Values estimated by a neural network for real and hypothetical materials (not first-principles results)

ML-PBEsol predicts that ZnIr2P2 in P3221 has an energy of formation of -0.47 eV per atom.
ML-r2SCAN gives the (Pd_Zn + Zn_Pd) defect complex in PdZn in P2<sub>1</sub>3 (charge: 0) an energy to exchange two nearby atoms of 1.17 eV.
ML-r2SCAN predicts that amorphous silicon-tellurium-selenium (46 at.% Si, 17 at.% Te and 37 at.% Se) (remark: a learned potential made the glass) has a static dielectric constant of 8.3.
ML-r2SCAN predicts that the (101) surface of ZnInHfN3 in Cc has a surface energy of 1.58 J/m².
ML-r2SCAN gives Ti<sub>3</sub>In<sub>4</sub>Se<sub>4</sub>F in P3 a plasma frequency of 2.78 eV.
ML-r2SCAN predicts that Sc<sub>4</sub>RhPt<sub>3</sub> in P-62c has a plasma frequency of 3.67 eV.
ML-r2SCAN+rVV10 gives amorphous Al40Te29Ge16W15 oxide (remark: a learned potential made the glass) a density of 4.66 g/cm³.
ML-r2SCAN gives B16SbAs8P7 in I-4 a static permittivity of 9.7.
ML-r2SCAN predicts that Ba<sub>3</sub>SnS<sub>5</sub>(011) in Pnma has an ionization potential of 4.40 eV.
ML-HSE06 gives a F substitutional on Se in BiSe<sub>2</sub> in C2/m (remark: further charges may be stable) a transition level above valence band (+1/0) of 1.05 eV.
ML-r2SCAN+rVV10 gives YSc<sub>5</sub>Sb<sub>6</sub>(001) in C2/m a work function of 3.92 eV.
ML-r2SCAN predicts that a neutral Au vacancy in Y3AuO6 in P1 (Au-rich) has a defect formation energy of 4.35 eV.
ML-r2SCAN gives Na<sub>4</sub>Li<sub>5</sub>(BiO<sub>3</sub>)<sub>3</sub> in C2/c a bulk modulus of 45.8 GPa.
ML-r2SCAN gives a neutral missing Te atom in Ag<sub>21</sub>Ti<sub>3</sub>Zn<sub>7</sub>BTe<sub>32</sub> in R3 (tellurium-rich environment) a defect formation energy of 0.77 eV.
ML-r2SCAN with HSE06 band edges predicts that a Ti substitutional on Zr in ZrSnSiO<sub>6</sub> in P2/c (remark: further charges may be stable) has a transition level above valence band (0/-1) of 4.14 eV.
ML-r2SCAN gives K<sub>4</sub>TlIn<sub>3</sub>O<sub>8</sub> in R-3m a hole mass of 2.82 m_e.
ML-r2SCAN predicts that BaYZn<sub>2</sub>GeMo<sub>9</sub> in I-4m2 has a plasma frequency of 3.45 eV.
ML-r2SCAN+U predicts that YCoMnO<sub>5</sub> in P2<sub>1</sub>/c has a hole mass of 4.8 m_e.
ML-r2SCAN+rVV10 gives InC<sub>3</sub>NH<sub>4</sub>I in bilayer form (remark: this method failed a lab check) a work of separation of 0.217 J/m².
ML-r2SCAN+rVV10 gives the (100) surface of MgHgTe2 in F-43m an ionization potential of 5.62 eV.
ML-r2SCAN with HSE06's shift predicts that amorphous lanthanum-tin-selenium (30 at.% La, 8 at.% Sn and 62 at.% Se) (remark: a learned potential made the glass; this method failed a lab check) has a predicted Tauc gap of 2.03 eV.
ML-r2SCAN+rVV10 gives a neutral Te vacancy in CaPbTe2 in R-3m (Te-rich) a defect formation energy of 3.21 eV.
ML-r2SCAN predicts that CaAgPt(101) in Pnma has a surface energy of 0.92 J/m².
ML-r2SCAN gives BaAgB<sub>3</sub>S<sub>6</sub>(110) in Cc (from the bulk band edges) an ionization potential of 6.00 eV.